{"compound": "Cs2CuPtCl5", "space_group": "P4/mmm", "system": "(101) surface", "method": "ML-r2SCAN", "ionization potential [eV]": 4.5}
{"compound": "MnV2O4", "space_group": "I41/a", "system": "(101) surface", "method": "ML-r2SCAN+U", "ionization potential [eV]": 3.6}
{"compound": "P4S5", "space_group": "I4/m", "system": "(110) surface", "method": "ML-r2SCAN+rVV10", "ionization potential [eV]": 6.1}
{"compound": "NaAu(IO3)4", "space_group": "P21/c", "system": "(111) surface", "method": "ML-r2SCAN+rVV10", "ionization potential [eV]": 7.3}